Estimated by a model fitted to DFT

1. silicon, interstitial sodium beside titanium replacing a silicon atom: estimated HSE06 charge-conserving binding energy for Ti_Si(0) + Na_i(+1) → Ti_Si–Na_i(+1) 0.18 eV